A fitted model's guesses for materials that may not exist (not calculations)

At the ML-r2SCAN level, the Nb-W-Cr compound Nb₄W₃Cr (P4/mmm) shows a resistivity times mean free path along worst axis of 11.0 ×10⁻¹⁶ Ω m².

According to ML-r2SCAN, Cs₆F₃₀Rb₄Sn₃Ti₂ (P2₁/m) has a mean phonon frequency of 230 cm-1.